A fitted model's guesses for materials that may not exist

amorphous gallium-selenium (16 at.% Ga and 84 at.% Se) | ML-hybrid DFT (HSE06) (remark: a learned potential made the glass) | estimated energy gap excluding band tails 1.86 eV
interface between Ni(001) and M′-fergusonite-structured YTaO4(−111) | ML-r2SCAN+rVV10 (remark: this method failed a lab check) | interface separation energy 1.41 J/m²
Na2CaNpSe4 (space group P2/m), substitutional Sn impurity at the Np site (Sn_Np), at the chemical potential limit most favorable to the defect | ML-r2SCAN+rVV10 with HSE06 band edges (remark: further charges may be stable) | formation energy with the Fermi level at midgap 0.45 eV
CdBeSe2 (space group Pmc21), Se-on-Be antisite defect (Se_Be) | ML-r2SCAN+rVV10 with HSE06 band edges (remark: further charges may be stable) | ε(0/-) − Ev 1.64 eV